Surrogate-model predictions

| Compound | Symmetry | System | Theory | Remark | Transition level below conduction band (-1/-2) [eV] |
|---|---|---|---|---|---|
| C | Fd-3m, #227 | Cu_{i}-Ni_{i} complex | ML-predicted HSE06 | shallow levels aren't counted | 0.12 |